* Ni₄IrSi₄ in C2/m, (100) face: ML-DFT (r2SCAN) vacuum work function 4.86 eV
* Fe8Rh3Pt in I4/mmm, (102) surface: ML-DFT (r2SCAN) vacuum work function 4.33 eV
* CaPt in Pm-3m, (111) surface: ML-DFT (r2SCAN) vacuum work function 3.12 eV
* Sc₄In₂O in I4/mmm, (001) face: ML-DFT (r2SCAN) vacuum work function 3.49 eV
* Sr2Mg3Al in P63/mmc, (10-10) surface: ML-DFT (r2SCAN) vacuum work function 2.68 eV
* Rb6Ho3SnC6N4 in P4/mmm, (111) surface: ML-DFT-PBEsol vacuum work function 2.17 eV
* La₄Ge₅Si₂ in P2/m, (100) face: ML-DFT (r2SCAN) vacuum work function 3.80 eV
* ZrFe₂ in Fd-3m, (210) face: ML-DFT (r2SCAN) vacuum work function 3.78 eV